Compound, Theory, Remark, Result
amorphous Al38Si32Sc30 oxide, ML-DFT-r2SCAN, a learned potential made the glass, estimated bandgap with tail states 4.26 eV
amorphous Si49Sr36Y15 oxide, ML-DFT-r2SCAN, a learned potential made the glass, estimated bandgap with tail states 4.39 eV
amorphous Ta63Si37 oxide, ML-DFT-HSE06, a learned potential made the glass, estimated bandgap with tail states 4.92 eV
a-Y0.43Mg0.4Ta0.17Ox, ML-DFT-HSE06, a learned potential made the glass, estimated bandgap with tail states 4.94 eV
amorphous Al46As42Ta12 oxynitride with 30% N, ML-DFT-HSE06, a learned potential made the glass, estimated bandgap with tail states 3.59 eV
amorphous Sb82Y18 oxynitride with 29% N, ML-DFT-HSE06, a learned potential made the glass, estimated bandgap with tail states 2.78 eV
a-As0.52Si0.48, ML-DFT-HSE06, a learned potential made the glass, estimated band gap excluding tail states 1.98 eV
a-Se0.45Ge0.3Sb0.25, ML-r2SCAN+D3, a learned potential made the glass, estimated band gap excluding tail states 1.29 eV
a-Te0.37Ge0.25Sb0.22S0.16, ML-DFT-HSE06, a learned potential made the glass, estimated band gap excluding tail states 1.41 eV
a-Si0.86La0.14Ox, ML-DFT-r2SCAN, a learned potential made the glass, estimated bandgap with tail states 4.60 eV
a-Ge0.31Te0.29Si0.2Se0.2, ML-r2SCAN+D3, a learned potential made the glass, estimated band gap excluding tail states 1.26 eV
amorphous La47Si35Sr18 oxide, ML-DFT-r2SCAN, a learned potential made the glass, estimated bandgap with tail states 4.29 eV